Estimates, from a fitted model

The room-temperature ML-estimated room-temperature thermal conductivity in R-3m Zr0.05Ti2.95N1.29 is 23.7 W/m·K.
Actually the ML-estimated melting temperature of EuNa3Br6 is 630 K.
Moreover, SiP₅Pb₂IO₁₁ has an ML-estimated volume per atom V₀ of 15.54 Å³.
Sr(BrO₃)₂: ML-estimated second-order elastic constant C44 = 10.9 GPa
Take the ML-estimated incompressibility of Mn₀.₁₁Fe₀.₈₉ to be 120 GPa.
Using LuGa₄Co? Its ML-estimated Debye θ is 310 kelvins.
Yes — the room-temperature ML-estimated modulus of compression of Nd₂OS₂ is 100 GPa.
For CdS₀.₂₈Te₀.₇₂, the room-temperature ML-estimated band gap is 1.39 electronvolts.